Properties predicted by machine learning for materials that may not exist (not simulated directly)

ML-DFT-r2SCAN predicts that Ca4Co3 in R-3m has an interband ε2 (1.25 eV) of 19.6.